crystal & symmetry & theory & bulk modulus [GPa] \\
\hline
Ba2MgWO6 & Fm-3m & ML-r²SCAN+U & 134 \\
BaPuO2(SeO3)2 & P-1 & ML-r²SCAN & 35.5 \\
Cu1 Mg3 Pd1 Y3 Zn1 & #174 & ML-r²SCAN & 64 \\
B4 Tl2 Zr3 & #164 & ML-r²SCAN+rVV10 & 127 \\